{"compound": "Ti0.44Nb0.36Lu0.2O2.08 glass", "method": "ML-r²SCAN", "remark": "a learned potential made the glass", "static dielectric constant": 23.7}
{"compound": "VSrN2", "space_group": "Cmce, no. 64", "method": "ML-r²SCAN", "hole mass [m_e]": 1.52}
{"compound": "LaBiBr6", "space_group": "P-6", "method": "ML-r²SCAN", "remark": "without LO-TO splitting", "highest zone-center phonon frequency [cm-1]": 172}
{"compound": "TiLaSbS6", "space_group": "P2_1/c, no. 14", "method": "ML-r²SCAN", "mean electron effective mass [m_e]": 1.65}
{"compound": "amorphous As39Ga10Se46Te5", "method": "ML-HSE06", "remark": "a learned potential made the glass", "predicted gap without tail states [eV]": 1.95}
{"compound": "orthorhombic erbium cobaltate", "method": "ML-r2SCAN, quasi-harmonic to first order", "mean linear thermal expansion at 300 K by r2SCAN [10⁻⁶/K]": 6.8}
{"compound": "Mn3Al on amorphous SiO2", "method": "ML-r²SCAN", "remark": "a learned potential made the glass", "unrelaxed work of separation [J/m²]": 0.84}
{"compound": "Cm ScAl3N4(010) [wurtzite (11-20)] on I-42d MgGeP2(001)", "method": "ML-r2SCAN+rVV10 with HSE06 band edges", "valence offset (film less substrate) [eV]": -1.78}
{"compound": "Na(110) on Ti-ended CaTiO3(010) (orthorhombic perovskite structure)", "method": "ML-r2SCAN+rVV10 with HSE06 band edges", "electron barrier [eV]": -0.12}
{"compound": "I4/mmm Pt2Si(112) on P63/mmc AgAlO2(10-10)", "method": "ML-r2SCAN+rVV10", "remark": "this method failed a lab check", "work of separation [J/m²]": 1.28}
{"compound": "Im-3m Cs(110) on Fm-3m MgO(100)", "method": "ML-r2SCAN+rVV10 with HSE06 band edges", "remark": "this method failed a lab check", "electron barrier [eV]": 2.24}
{"compound": "Y2GaN3", "space_group": "P3m1, no. 156", "method": "ML-r²SCAN", "electronic permittivity by r2SCAN": 6.93}
{"compound": "AlAs/InAlAs (In content 56.25%) heterojunction on GaSb(001)", "method": "ML-HSE06+SOC", "remark": "this method failed a lab check", "hole barrier from the first layer into the second [eV]": -0.09}
{"compound": "β-WP2(010) grown on CsCl-type YbPd(110)", "method": "ML-r2SCAN+rVV10", "remark": "this method failed a lab check", "work of separation [J/m²]": 2.25}
{"compound": "zirconium oxide", "space_group": "Pa-3, no. 205", "system": "(100) surface plane", "method": "ML-r²SCAN", "ionization energy [eV]": 7.28}
{"compound": "Ho4NaK3Se8", "space_group": "P-1, no. 2", "system": "at T = 300 K", "method": "ML-r2SCAN+rVV10", "isotopically pure lattice thermal conductivity [W/(m K)]": 2.40}
{"compound": "Ag(111) in contact with BaF2(110) (fluorite structure)", "method": "ML-r2SCAN+rVV10 with HSE06 band edges", "electron barrier [eV]": 4.21}
{"compound": "Ac2HgZn", "space_group": "Fm-3m", "system": "(331) surface", "method": "ML-r²SCAN", "surface energy [J/m2]": 0.77}
{"compound": "TlZrRbCl8", "space_group": "P-1, no. 2", "method": "ML-r2SCAN+rVV10", "mean electron effective mass [m_e]": 1.97}
{"compound": "ZnSi/amorphous HfSiO4", "method": "ML-r²SCAN", "remark": "a learned potential made the glass", "unrelaxed work of separation [J/m²]": 0.83}
{"compound": "TaO5As", "space_group": "Cmc2_1, no. 36", "system": "(010) surface plane, from the bulk band edges", "method": "ML-HSE06", "ionization energy [eV]": 10.02}
{"compound": "Ba0.5Ca0.5SnO3/Ba0.5Pb0.5ZrO3 heterojunction on La0.5Bi0.5Ga0.25Sc0.75O3(001)", "method": "an ML model of a dielectric-dependent hybrid+SOC", "remark": "this method failed a lab check", "electron barrier from the first layer into the second [eV]": 1.25}
{"compound": "GaLaN2", "space_group": "Pna2_1, no. 33", "method": "ML-G0W0 with spin-orbit coupling", "predicted band gap [eV]": 3.14}
{"compound": "P-6m2 GaSe(0001) on Pbcm PbO(100), fit 2", "method": "ML-r2SCAN+rVV10 with HSE06 band edges", "valence offset (film less substrate) [eV]": 0.22}
{"compound": "FeCrNb2", "space_group": "P4/mmm, no. 123", "method": "ML-r²SCAN", "plasma frequency [eV]": 4.99}
{"compound": "AlIr4Sc5", "space_group": "P4/mmm, no. 123", "system": "(113) surface plane", "method": "ML-RPBE", "adsorption energy of O by RPBE [eV]": -2.33}
{"compound": "TlKP2S8", "space_group": "R32, no. 155", "method": "ML-r2SCAN+rVV10", "shear modulus [GPa]": 7.5}
{"compound": "YSbO3", "space_group": "P2_1/m, no. 11", "system": "(10-2) surface plane", "method": "ML-RPBE", "adsorption energy of CH3 by RPBE [eV]": 1.73}
{"compound": "1T-PdTe2(0001) on a cubic AlP(110) substrate", "method": "ML-r2SCAN+rVV10 with HSE06 band edges", "remark": "this method failed a lab check", "electron barrier [eV]": 0.88}
{"compound": "HgBeCa4S6", "space_group": "P2_1, no. 4", "method": "ML-r²SCAN", "static dielectric constant": 16.4}
{"compound": "LiSnMnRb6O4F8", "space_group": "C2/m, no. 12", "method": "ML-r2SCAN+rVV10", "bulk modulus [GPa]": 41.8}
{"compound": "BCuO2", "space_group": "P2_1/m, no. 11", "system": "Pb substitutional on B, in the growth environment that most promotes this defect", "method": "ML-r2SCAN+rVV10 with HSE06 band edges", "remark": "further charges may be stable", "formation energy with Fermi level in mid gap [eV]": 1.90}